Surrogate-model predictions

surrogate HSE06 run on monoclinic HfO2, substitutional B on the Hf site next to Mg on the Hf sublattice finished: stabilization energy of the pair in B_Hf(-1) + Mg_Hf(0) → B_Hf–Mg_Hf(-1) = 1.28 eV
estimated HSE06 run on monoclinic ZrO2 (P21/c), Te on O's site next to a vacancy of Zr (remark: shallow levels aren't counted) finished: thermodynamic charge transition level (+4/+2) from the valence band = 1.44 eV